Crystal & Symmetry & Method & Lowest plasmon frequency [eV] \\
\hline
LaLiCu10 & Pmmm & ML-r2SCAN meta-GGA & 9.1 \\
YRh5In4 & P4/mmm, tetragonal & ML-r2SCAN meta-GGA & 12.2 \\
Sc3AsC & Pm-3m, cubic & ML-r2SCAN meta-GGA & 16.1 \\
Li3Pd2H7 & I4/mmm, tetragonal & ML-r2SCAN meta-GGA & 3.5 \\
Pd4Ga4In & I4/mmm, tetragonal & ML-r2SCAN meta-GGA & 13.8 \\
YMg6In10CuRh3 & I4/mmm & ML-r2SCAN meta-GGA & 12.3 \\
Ba2CaMg & P4/mmm & ML-r2SCAN meta-GGA & 7.6 \\
Hf15ScZnGa2Ir9 & Pmmn & ML-r2SCAN meta-GGA & 15.8 \\
Ta2Mo4Pt9Rh3W3 & P-3m1, trigonal & ML-r2SCAN meta-GGA & 13.4 \\
Y3Bi2Zn9 & Immm & ML-r2SCAN meta-GGA & 13.2 \\
BaLaScPd & P-3m1, trigonal & ML-r2SCAN+rVV10 & 9.2 \\
Nb6Mo5Pd & Immm & ML-r2SCAN meta-GGA & 10.8 \\